Estimates, from a fitted model

For each compound: ML-estimated energy gap [eV]; ML-estimated enthalpy of formation [eV per atom]
Ca0.25Sr0.75Mn2As2 is 0.88 -0.78
CaCuSO is 1.59 -1.7
Rb3Sb2Cl9 is 2.80 -1.5
Ba4Bi2Sb4Se10S3 is 1.01 -1.0
NaInTe3O8 is 4.01 -1.4
Ta2Se0.25S0.75O6 is 3.36 -2.5
LiHgAsS3 is 2.26 -0.53
K3NaO8Pb3 is 2.33 -1.4
RbNiH3 is 2.49 -0.19
LiCaBF6 is 11.76 -3.6
Sn9S15As4 is 1.32 -0.43
Mg2Nb3Ga3O14 is 4.01 -2.7
AlP0.01N0.99 is 6.00 -1.6
LaSmAlPS7 is 2.91 -1.6
Au0.75Cr0.25SBr is 1.32 -0.34
In0.6Y0.4Bi2Te4Br is 0.57 -0.50